{"compound": "LiCa3RuO6", "space_group": "#167", "method": "ML-HSE06", "high-frequency relative permittivity": 4.4}
{"compound": "CsTlSiS3", "space_group": "#12", "method": "ML-r2SCAN", "high-frequency relative permittivity": 4.3}
{"compound": "YRuO4", "space_group": "P2/c", "method": "ML-HSE06", "high-frequency relative permittivity": 6.2}
{"compound": "ZrNb4InSbO12", "space_group": "#82", "method": "ML-r2SCAN", "electronic dielectric permittivity ε_el (r2SCAN meta-GGA)": 7.5}
{"compound": "BaAgMgF7", "space_group": "#14", "method": "ML-r2SCAN", "high-frequency relative permittivity": 2.9}
{"compound": "Ba7Ac2Se3O19", "space_group": "P-1", "method": "ML-r²SCAN+U and HSE06", "high-frequency relative permittivity": 3.7}
{"compound": "Ca2BiTaO6", "space_group": "#146", "method": "ML-HSE06", "high-frequency relative permittivity": 4.3}
{"compound": "MgV3O9", "space_group": "#15", "method": "ML-HSE06", "high-frequency relative permittivity": 3.9}
{"compound": "GaWN3", "space_group": "#9", "method": "ML-r²SCANh", "high-frequency relative permittivity": 5.4}
{"compound": "SrLi2CaSiTe6", "space_group": "#15", "method": "ML-r2SCAN", "electronic dielectric permittivity ε_el (r2SCAN meta-GGA)": 7.2}
{"compound": "Ti2ZrO6", "space_group": "#12", "method": "ML-r²SCANh", "high-frequency relative permittivity": 5.0}
{"compound": "Fe9Se3O17", "space_group": "#176", "method": "ML-r²SCAN+U and HSE06", "high-frequency relative permittivity": 4.2}
{"compound": "Sr2Ca2Pb4WO15", "space_group": "#15", "method": "ML-HSE06", "high-frequency relative permittivity": 4.5}
{"compound": "SrPr2Sc2O7", "space_group": "#139", "method": "ML-r2SCAN", "electronic dielectric permittivity ε_el (r2SCAN meta-GGA)": 4.3}
{"compound": "VTeO5", "space_group": "#1", "method": "ML-r2SCAN", "high-frequency relative permittivity": 5.6}
{"compound": "C20H14Te2", "space_group": "C2/c", "method": "ML-r2SCAN", "high-frequency relative permittivity": 3.7}
{"compound": "ZnAl2SeS3", "space_group": "#1", "method": "ML-HSE06", "high-frequency relative permittivity": 4.9}
{"compound": "AgRh(CO3)2", "space_group": "#15", "method": "ML-HSE06", "high-frequency relative permittivity": 3.9}
{"compound": "BaCo2S4", "space_group": "#11", "method": "ML-HSE06", "high-frequency relative permittivity": 9}
{"compound": "Lu3SbO7", "space_group": "#63", "method": "ML-HSE06", "high-frequency relative permittivity": 3.8}
{"compound": "AgFe2S3", "space_group": "#14", "method": "ML-r2SCAN", "high-frequency relative permittivity": 10}
{"compound": "Sm2MgHfO6", "space_group": "#14", "method": "ML-r2SCAN", "high-frequency relative permittivity": 4.2}
{"compound": "Sb4Si3O12", "space_group": "#220", "method": "ML-r2SCAN", "high-frequency relative permittivity": 3.6}
{"compound": "Ba6Nb4Sn2Se3O27", "space_group": "P-1", "method": "ML-r2SCAN", "high-frequency relative permittivity": 4.0}